# Predictions of a model fitted to DFT

According to ML-r2SCAN, amorphous SiO2/HfO2 with an oxide layer of 75% Pr and 25% Sn (remark: a learned potential made the glass; this method failed a lab check; the HfO2 is largely crystalline) has a threshold voltage shift of -0.490 V.
At the ML-r2SCAN level, an amorphous SiO₂/HfO₂ stack with an oxide layer whose cations are 75% promethium and 25% lithium (remark: a learned potential made the glass; this method failed a lab check; the HfO2 is largely crystalline) shows a threshold voltage shift of -0.675 V.
At the ML-r2SCAN level, an amorphous SiO₂/HfO₂ stack with an oxide layer whose cations are 75% tellurium and 25% scandium (remark: a learned potential made the glass; this method failed a lab check; the HfO2 is largely crystalline) shows a threshold voltage shift of -0.703 V.
According to ML-r2SCAN, amorphous SiO2/HfO2 with an oxide layer of 75% Th and 25% Li (remark: a learned potential made the glass; this method failed a lab check; the HfO2 is largely crystalline) has a threshold voltage shift of -0.586 V.
According to ML-r2SCAN, an amorphous SiO₂/HfO₂ stack with an oxide layer whose cations are 75% molybdenum and 25% phosphorus (remark: a learned potential made the glass; this method failed a lab check; the HfO2 is largely crystalline) has a threshold voltage shift of -0.292 V.
At the ML-r2SCAN level, amorphous SiO2/HfO2 with an oxide layer of 75% V and 25% Mo (remark: a learned potential made the glass; this method failed a lab check; the HfO2 is largely crystalline) shows a threshold voltage shift of -0.239 V.
According to ML-r2SCAN, an amorphous SiO₂/HfO₂ stack with an oxide layer whose cations are 50% thallium and 50% niobium (remark: a learned potential made the glass; this method failed a lab check; the HfO2 is largely crystalline) has a threshold voltage shift of -0.644 V.
According to ML-r2SCAN, an amorphous SiO₂/HfO₂ stack with an oxide layer whose cations are 75% vanadium and 25% uranium (remark: a learned potential made the glass; this method failed a lab check; the HfO2 is largely crystalline) has a threshold voltage shift of -0.241 V.
According to ML-r2SCAN, an amorphous SiO₂/HfO₂ stack with an oxide layer whose cations are 75% cesium and 25% rubidium (remark: a learned potential made the glass; this method failed a lab check; the HfO2 is largely crystalline) has a threshold voltage shift of -2.193 V.
According to ML-r2SCAN, an amorphous SiO₂/HfO₂ stack with an oxide layer whose cations are 75% cesium and 25% lithium (remark: a learned potential made the glass; this method failed a lab check; the HfO2 is largely crystalline) has a threshold voltage shift of -2.052 V.
At the ML-r2SCAN level, an amorphous SiO₂/HfO₂ stack with an oxide layer whose cations are 75% zirconium and 25% samarium (remark: a learned potential made the glass; this method failed a lab check; the HfO2 is largely crystalline) shows a threshold voltage shift of -0.192 V.
According to ML-r2SCAN, an amorphous SiO₂/HfO₂ stack with an oxide layer whose cations are 50% actinium and 50% samarium (remark: a learned potential made the glass; this method failed a lab check; the HfO2 is largely crystalline) has a threshold voltage shift of -0.558 V.